Output of a DFT surrogate for materials that may not exist (not calculations)

In2SnTe in R-3m, (01-15) surface; ML-RPBE; E_surf 0.15 J m⁻²
Nb3Ta2N4 in P63/mmc, (10-17) surface; ML-GGA-PBEsol; work function 3.99 eV